Values estimated by a neural network for possibly hypothetical materials (not calculations).

We ran ML-DFT-r2SCAN on MgAl2Se4 in Pm and found that its shear modulus G is 17.0 GPa.